At the ML-r²SCAN+rVV10 level, the (130) surface of Al₂S₃ (#36) shows an ionization potential (IP) of 6.76 eV.
At the ML-PBEsol+U level, PdP₂O₆ (#162) shows a low-frequency dielectric constant of 9.7.